Estimates for ideal, clean interfaces

Q: What does estimated r2SCAN+rVV10 give for a film of 413 MAX phase AlTi4N3(0001) on cubic Sr3SnO(100)?
A: The work of separation is 2.09 J/m².

Q: What does estimated r2SCAN+rVV10 give for a film of MAX-phase V2GaC(0001) on tetragonal Ta2B(101)?
A: The work of separation is 4.89 J/m².